Output of a DFT surrogate for materials that may not exist (not calculations).

With ML-r²SCAN+rVV10, we obtain for Ti$_{3}$SSe$_{5}$(130) surface [Cmc2$_{1}$, #36] a surface energy per unit area of 0.36 J m⁻².
Calculations on rhombohedral NaScO$_{2}$(0001) on a monoclinic LuTaO$_{4}$(11-1) substrate with ML-r²SCAN+rVV10 with HSE06 band edges yield a valence band step from LuTaO$_{4}$ to NaScO$_{2}$ of 4.04 eV.
With ML-r2SCAN, we obtain for TiAl3 [P21/m] a Drude plasma energy ħΩ_p of 3.58 eV.
With ML-r²SCAN+rVV10, we obtain for BaCd$_{2}$AsP [P3m1, #156] a static k value of 19.8.
With ML-r2SCAN, we obtain for Ca$_{2}$Sm$_{2}$IrRh$_{3}$ [P4/mmm, #123] (remark: 4f levels left out) an estimated band gap E$_{g}$ of 0.00 eV.
With ML-r²SCAN+D4, we obtain for Ba$_{2}$OSe [P4/nmm, #129] an estimated band gap E$_{g}$ of 2.27 eV.
Calculations on a neutral Mg vacancy in MgPdSb [F-43m, #216] (Mg-rich chemical potentials) with ML-r2SCAN yield an E$_{form}$ of 2.33 eV.
With ML-DD-RSH-CAM with spin-orbit coupling, we obtain for GeSc$_{2}$ [I-4m2, #119] an estimated band gap E$_{g}$ of 0.44 eV.
Calculations on ZrGa$_{2}$ [P6$_{3}$/mmc, #194] with ML-r2SCAN yield a Drude plasma energy ħΩ_p of 2.23 eV.
With ML-r²SCAN+rVV10, we obtain for GeSi$_{2}$P$_{4}$(001) surface [P-1, #2] a surface energy per unit area of 0.65 J m⁻².
Calculations on a Ta$_{5}$Sb$_{4}$ contact to Si(100), with interfacial Sn with ML-r2SCAN yield an interfacial energy γ of 1.12 J m⁻².
With ML-PBEsol with spin–orbit coupling, we obtain for La$_{3}$Te$_{2}$S [P-3m1, #164] a resistivity ρ at 300 K of 37.9 μΩ-cm.
Calculations on the junction between Al$_{0.0625}$Ga$_{0.9375}$As$_{0.4375}$P$_{0.5625}$ and Ga$_{0.875}$In$_{0.125}$As on a (110) Ge substrate with ML-HSE06 with spin–orbit coupling (remark: this method failed a lab check) yield a conduction band step from Al$_{0.0625}$Ga$_{0.9375}$As$_{0.4375}$P$_{0.5625}$ to In$_{0.125}$Ga$_{0.875}$As of -0.33 eV.
Calculations on the dilute limit of S doping in yttrium [P6$_{3}$/mmc, #194] with ML-r2SCAN yield an impurity solution energy relative to its pure element of -2.50 eV.
With ML-r2SCAN, we obtain for Al$_{2}$Ga$_{3}$Ag$_{5}$B$_{6}$Mo$_{6}$(2-1-13) surface [R-3, #148] a workfunction of 4.55 eV.
With ML-r2SCAN, we obtain for Mg$_{2}$TiSn(SO$_{4}$)$_{6}$(10-11) surface [R3, #146] (from the bulk band edges) a VBM depth below vacuum of 9.30 eV.
Calculations on hexagonal NaO(10-10) contacted by monoclinic CuAl(11-2) with ML-r²SCAN+rVV10 with HSE06 band edges (remark: this method failed a lab check) yield a Schottky barrier to the conduction band of 1.10 eV.
With ML-r²SCAN+rVV10, we obtain for a film of tetragonal Pt$_{2}$Si(100) on cubic BAs(100) (remark: this method failed a lab check) an ideal work of separation (W$_{sep}$) of 2.31 J m⁻².
With ML-HSE06, we obtain for a Mo-on-vanadium substitution in Ba$_{2}$VN$_{3}$ [Cmce, #64] (remark: further charges may be stable) a (+/0) thermodynamic transition level above the valence band edge of 2.30 eV.
With ML-r²SCAN+rVV10, we obtain for CuAu(101) on a rutile-type MgF$_{2}$(110) substrate (remark: this method failed a lab check) a separation work of 0.53 J m⁻².
Calculations on a ZrPt$_{3}$ contact to ZnO(0001) with ML-r²SCAN with HSE06 band edges (remark: this method failed a lab check) yield a Schottky barrier to the conduction band of -0.51 eV.
Calculations on a solid solution of beryllium in platinum at a temperature of 400 K with ML-r2SCAN yield a segregation free energy at grain boundaries (ΔF$_{seg}$) of -0.42 eV.
With ML-PBEsol, we obtain for V$_{6}$CoIr$_{2}$ [P2$_{1}$/c, #14] a bulk modulus B$_{0}$ of 259 GPa.
Calculations on amorphous Co53B47 oxynitride with 25% N with ML-r²SCAN+rVV10 (remark: a learned potential made the glass) yield a density of 3.79 g/cm³.
With an ML model of the study of adsorption in HSE06+D4 (starting from r²SCAN+rVV10's structures), we obtain for Co$_{3}$GaSn$_{2}$(0001) surface [P6/mmm, #191] an adsorption energy of oxygen from HSE06 with the D4 dispersion correction of -0.14 eV.
With ML-r2SCAN, we obtain for NbNiP [Pnma, #62] a bulk modulus B$_{0}$ of 232 GPa.
With ML-r2SCAN, we obtain for Ag$_{3}$VSe$_{2}$Te$_{2}$(101) surface [C2, #5] a VBM depth below vacuum of 5.33 eV.
Calculations on the (100) surface of Tm3Rh2Ga2 [Pbcm] with ML-r2SCAN yield a workfunction of 3.24 eV.
With ML-r2SCAN, we obtain for ZrSc4S8 [P63/mmc] an electron effective mass m* of 0.82 m_0.
Calculations on interstitial Cl in HfTiO4 [P-1] with an ML model of the study of a defect (r²SCAN, against HSE06's band edges) (remark: further charges may be stable) yield a defect formation energy for a midgap Fermi level, minimized over the allowed atomic chemical potentials of 5.24 eV.
With an ML model of a dielectric-dependent hybrid with spin–orbit coupling, we obtain for the junction between KNbO$_{3}$ and LaIn$_{0.5}$Ga$_{0.5}$O$_{3}$ on a (001) AgTaO$_{3}$ substrate (remark: this method failed a lab check) a conduction band step from KNbO$_{3}$ to LaGa$_{0.5}$In$_{0.5}$O$_{3}$ of 2.53 eV.
Calculations on Y$_{5}$Au$_{3}$ [P6$_{3}$/mcm, #193] with ML-r2SCAN yield an average linear thermal expansivity at room temperature of 12.6 ×10⁻⁶ K⁻¹.